Neural-network predictions.

Formula	Space group	System	Method	Remark	Result
orthorhombic YNb3O6	Ima2	(211) facet, from the bulk band edges	ML-DFT-r2SCAN	-	valence band maximum below the vacuum level 3.9 eV
barium oxide (100) (Fm-3m) covered by Ir2Si (010) (Pnma)	-	-	ML-r2SCAN+rVV10 with HSE06 band edges	this method failed a lab check	n-type Schottky barrier height 1.1 eV